A fitted model's guesses for known or invented materials (not first-principles results).

ML-r2SCAN+rVV10 gives the (102) surface of Mg2HgZnSe4 (I-42m) a surface energy of 0.5 J m-2.
ML-DFT-r2SCAN predicts that the (111) surface of TaMo4Ga (Cmmm) has a surface energy of 2.8 J m-2.
ML-r2SCAN+rVV10 gives the tetragonal CuAgGe₂Te₄ (101) surface (I4̄, no. 82) a surface energy of 0.4 J m-2.
ML-DFT-r2SCAN gives the tetragonal Ag₂CoTa (210) surface (P4₂/mbc, no. 135) a surface energy of 1.6 J m-2.
ML-DFT-r2SCAN gives the tetragonal GdSb₂O₄Cl (111) surface (P4/mmm, no. 123) a surface energy of 0.5 J m-2.
ML-DFT-r2SCAN predicts that the triclinic ZrHo₃O₇ (001) surface (P1̄, no. 2) has a surface energy of 1.1 J m-2.
ML-DFT-r2SCAN predicts that the monoclinic Ti₃Cd₂Se₈ (100) surface (C2/m, no. 12) has a surface energy of 0.2 J m-2.
ML-r2SCAN+rVV10 predicts that the cubic SnAlSc₃ (100) surface (Pm3̄m, no. 221) has a surface energy of 1.3 J m-2.